# Neural-network predictions for known or invented materials (not simulated directly)

| Compound | Space group | System | Functional | Remark | Result |
|---|---|---|---|---|---|
| RhO2 on InAlAs2(110) | - | - | ML-r2SCAN with HSE06 band edges | this method failed a lab check | n-type Schottky barrier 1.1 eV |
| amorphous Si–La–Al–O–N (31.1 at.% Si, 3.6 at.% La, 1.4 at.% Al, 51.7 at.% O and 12.1 at.% N) | - | - | ML-HSE06 | a learned potential made the glass | predicted E_gap (incl. tail states) 4.7 eV |
| hexagonal BN(0001) on top of orthorhombic BaCO3(101) | - | - | ML-r2SCAN+rVV10 with HSE06 band edges | - | E_v(BN) - E_v(BaCO3) -0.1 eV |
| amorphous Ge–Sc–Zr–O (16 at.% Ge, 12.8 at.% Sc, 6.7 at.% Zr and 64.5 at.% O) | - | - | ML-r2SCAN+rVV10 | a learned potential made the glass | dens. 4.4 g/cm³ |
| LaPO4(001)/CuPd(110) interface | - | - | ML-r2SCAN+rVV10 | this method failed a lab check | interfacial cleavage energy 0.8 J/m2 |
| Fm-3m Ag(111) on Cm AlGa3N4(010) [wurtzite (11-20)] | - | - | ML-r2SCAN+rVV10 with HSE06 band edges | this method failed a lab check | n-type Schottky barrier 1.6 eV |
| orthorhombic La2Cu2O5 (lanthanum copper oxide) | Pna2_1 | (120) surface plane, from the bulk band edges | ML-r2SCAN | - | valence band maximum below the vacuum level 4.3 eV |
| tetragonal Co2MoN3 (cobalt molybdenum nitride) | P4mm | (111) surface plane | ML-r2SCAN | - | adsorption energy of OH calculated with the r²SCAN functional -0.7 eV |
| V5Si3 on 6H-SiC(0001) | - | - | ML-r2SCAN with HSE06 band edges | this method failed a lab check | n-type Schottky barrier 1.0 eV |
| tetragonal YZnAsS | P4/nmm | - | ML-r2SCAN | - | Tr(κ_L)/3 of the isotopically pure material at 300 K (BTE, r2SCAN functional) 4 W/m-K |
| orthorhombic ScTlF4 (scandium thallium fluoride) | Pnma | (100) surface plane | ML-r2SCAN | - | valence band maximum below the vacuum level 6.5 eV |
| rutile-type SiO2(110)/Cd(0001) interface | - | - | ML-r2SCAN+rVV10 | this method failed a lab check | interfacial cleavage energy 0.5 J/m2 |
| cubic intermetallic CoRh3 | Pm-3m | neutral Rh vacancy defect, at the Rh-rich extreme | ML-r2SCAN | - | energy of formation 1.8 eV |
| LaZn9B4Ir6Pd3 | P-1 | (10-2) surface | ML-r2SCAN | - | vacuum work function 4.3 eV |
| tetragonal Be7Cd8GeSi16P32 | I-4 | (211) surface plane | ML-r2SCAN | - | surface formation energy 0.9 J/m2 |
| orthorhombic Na4P2O5 | Pnna | (101) surface plane | ML-r2SCAN | - | valence band maximum below the vacuum level 3.9 eV |